Properties predicted by machine learning (not calculations).

With ML-r2SCAN+U, we obtain for a neutral O vacancy in Na5PuO6 (C2/m) (O-rich) a formation enthalpy of 2.96 eV.